# Surrogate-model predictions for real and hypothetical materials (not calculations)

At the ML-r2SCAN+rVV10 level, the ML GaTe/TiC(100) interface shows an unrelaxed W<sub>sep</sub> of 0.4 J m⁻².
According to ML-r2SCAN+rVV10, the ML WSi<sub>2</sub>N<sub>4</sub>/Pb(110) interface has an unrelaxed W<sub>sep</sub> of 0.3 J m⁻².